SrMgGa in Pmma, orthorhombic / ML-r2SCAN / estimated energy gap: 0.0 eV
Sc5Rh2Ga5 in Immm, (103) surface / ML-r2SCAN / γ_surf: 1.5 J/m^2
NiTe₂–ML Bi₂Te₃ interface / ML-r2SCAN+rVV10 / unrelaxed work of separation W_sep: 0.3 J/m^2
Sc6As3W23 in R-3m / ML-HSE06 / estimated energy gap: 0.0 eV